| formula | symmetry | functional | bulk modulus [GPa] |
|---|---|---|---|
| Zn2Rh4OIr3 | P-4m2 | ML-r2SCAN meta-GGA | 253 |